Estimates for ideal, clean interfaces

## Cmcm BaPd(010) on Pm-3m LuMg(111)
surrogate r2SCAN+rVV10 results
work of separation: 1.56 J/m²

## Nb(110) on YSi(010) (CrB structure)
surrogate r2SCAN+rVV10 results
remark: this method has passed no lab check, and failed one on pairs that react
work of separation: 2.35 J/m²

## 1T'-MoTe₂(001) on a cubic SnF₃(110) substrate
surrogate r2SCAN+rVV10 results
remark: this method failed a lab check: work of separation
work of separation: 0.16 J/m²

## P6/mmm BaAg5(0001) on I-42d SiO2(101)
surrogate r2SCAN+rVV10 results
remark: this method failed a lab check: work of separation
work of separation: 2.02 J/m²

## TiO₂(101) (P4₂/mnm) on a monoclinic La₂Si₂O₇(001) substrate
surrogate r2SCAN+rVV10 results
work of separation: 1.58 J/m²

## monoclinic TaS₃(101̄) on a trigonal ZrS₂(0001) substrate
surrogate r2SCAN+rVV10 results
remark: this method failed a lab check: work of separation
work of separation: 0.24 J/m²

## Ir(111) on LiTaO3(10−10) (lithium niobate structure)
surrogate r2SCAN+rVV10 results
remark: this method failed a lab check: a work of adhesion's change between two substrates
work of separation: 1.4 J/m²

## tetragonal KAgO(110) on a tetragonal K₂HgO₂(110) substrate
surrogate r2SCAN+rVV10 results
work of separation: 0.69 J/m²

## cubic TiIr₃(100) on a tetragonal HgCdTe₂(100) [zincblende (110)] substrate
surrogate r2SCAN+rVV10 results
remark: this method failed a lab check: work of separation
work of separation: 2.58 J/m²

## trigonal Ho₂O₂Se(011̄1) on an orthorhombic PtO₂(010) substrate
surrogate r2SCAN+rVV10 results
work of separation: 1.95 J/m²

## Mg(0001) on C(0001) (graphite structure)
surrogate r2SCAN+rVV10 results
remark: this method failed its lab check
work of separation: 0.27 J/m²

## P6/mmm YCo5(10-10) on Pmn21 Cu2MgSiSe4(010)
surrogate r2SCAN+rVV10 results
remark: this method failed a lab check: work of separation
work of separation: 1.49 J/m²